According to ML-r²SCAN+rVV10, amorphous Sn46Ga35Hf19 oxide (remark: a learned potential made the glass) has a formation energy of -2.21 eV/atom.

At the ML-r²SCAN level, a neutral Si vacancy in trigonal cobalt indium silicide (Co2In2Si3) [P-3m1, trigonal] (Si-rich) shows a formation energy of 0.85 eV.

According to ML-r²SCAN+U, PbMn2O2(PO4)2 [Fddd] has an electron effective mass of 1.50 m_e.

According to ML-r²SCAN, a crystalline PtRu gate electrode on amorphous ZrO2, interfacial oxygen 2 nm⁻² (remark: a learned potential made the glass; this method failed a lab check) has an effective work function of 5.16 eV.

At the ML-r²SCAN+rVV10 level, amorphous Nb83Y17 oxide (remark: a learned potential made the glass) shows a density of 4.50 g/cm³.

At the ML-r²SCAN+rVV10 with HSE06 band edges level, a tetragonal GeO2 (100)/orthorhombic Ba2ZnAs2 (010) junction shows a valence offset (film less substrate) of -3.69 eV.

At the ML model of a dielectric-dependent hybrid + spin-orbit coupling level, Sr0.5Pb0.5Zr0.25Sn0.75O3/LaScO3, (001) orientation, at the in-plane lattice constant of LaAl0.25Sc0.75O3 (remark: this method failed a lab check) shows a hole barrier from the first layer into the second of 0.55 eV.

At the ML-r²SCAN level, Mg and Hg on each other's sites in MgZnHg2O4 [R-3m] (charge: 0) shows an energy to exchange two nearby atoms of 1.47 eV.

According to ML-r²SCAN+U, orthorhombic barium manganese niobium oxide (Ba3Mn2NbO9) [Pbam, orthorhombic] (remark: without LO-TO splitting) has a highest zone-center phonon of 763 cm-1.

At the ML-r²SCAN level, the (101) surface of GaTi3Te3 [P21/m] shows a work function of 4.51 eV.

According to ML-r²SCAN+rVV10, 2L-BiS2 (remark: this method failed a lab check) has a work of separation of 0.374 J/m².

According to ML-HSE06 + spin-orbit coupling, AlAs0.25P0.75/Al0.75Ga0.25As0.5625P0.4375 on GaP(110) (remark: this method failed a lab check) has a hole barrier from the first layer into the second of -0.38 eV.

At the ML-r²SCAN level, Ge and Ga on each other's sites in Ti2Ga5Ge [P4/mmm] (charge: 0) shows an energy to exchange two nearby atoms of 0.13 eV.

At the ML-HSE level, C on P's site in GaP [P63mc] (remark: further charges may be stable) shows a transition level above valence band (0/-1) of 0.05 eV.

According to ML-HSE06 + spin-orbit coupling, Al0.3125Ga0.6875P0.8125Sb0.1875/AlAs, (001) orientation, at the in-plane lattice constant of GaAs (remark: this method failed a lab check) has a hole barrier from the first layer into the second of 0.44 eV.

At the ML-r²SCAN+rVV10 level, a neutral Te vacancy in tetragonal silver mercury indium telluride (AgHg2InTe4) [I-42m, tetragonal] (Te-rich) shows a formation energy of 1.71 eV.

At the ML-r²SCAN level, orthorhombic titanium copper germanide (Ti2CuGe4) [Cmcm, orthorhombic] shows a formation energy of -0.36 eV/atom.

At the ML-GW (G₀W₀@r²SCAN) level, rhombohedral nickel palladium selenide (Ni3PdSe6) [R3, rhombohedral] shows an estimated band gap of 0.16 eV.

At the ML-r²SCAN with HSE06 band edges level, Mn on Zr's site in Zr3TiO8 [I-42m] (remark: further charges may be stable) shows a transition level above valence band (+1/0) of 1.40 eV.

At the ML-r²SCAN level, a (010)-oriented orthorhombic Zn-Ga-Sn-Rh compound Zn3Ga2SnRh2 surface [I212121, orthorhombic] shows a work function of 4.49 eV.

At the ML-r²SCAN+rVV10 level, amorphous W73Ge20Si7 oxide (remark: a learned potential made the glass) shows a density of 4.92 g/cm³.

According to ML-r²SCAN+rVV10, amorphous Zr–P–Bi–O (17.5 at.% Zr, 8.6 at.% P, 6.9 at.% Bi and 66.9 at.% O) (remark: a learned potential made the glass) has a formation energy of -2.91 eV/atom.

At the ML-RPBE level, the (20-21) surface of hexagonal iron tin antimonide (Fe2SnSb) [P-6m2, hexagonal] shows an adsorption energy of OOH by RPBE of 3.25 eV.

At the ML-r²SCAN level, orthorhombic Ta-Pt compound Ta3Pt2 [Pma2, orthorhombic] shows a plasma frequency of 3.78 eV.